These calculated values have been blurred a little, so none is exact

With approximate HSE06 hybrid DFT, we obtain for the Al(Si)-Cu(i) complex in quartz (silicon dioxide) (No. 154) a (+/0) thermodynamic transition level below the conduction band edge of 5.05 eV. With approximate HSE06 hybrid DFT, we obtain for the Ga(Zn)-v(In) complex in IGZO (No. 10) (modeled as an ordered alloy) (remark: Ga_Zn–v_In can rearrange into a lower defect) a (−/2−) thermodynamic transition level below the conduction band edge of 1.84 eV.